A fitted model's guesses for possibly hypothetical materials:

* rhombohedral BaNa3Cr2B2Te8(10-17) slab (R-3m): ML-r2SCAN meta-GGA work function φ 4.4 eV